# A fitted model's guesses

Q: What does ML-r²SCAN give for hexagonal NiNb2Sr4O11 (P63/mcm)?
A: The static k value is 29.5.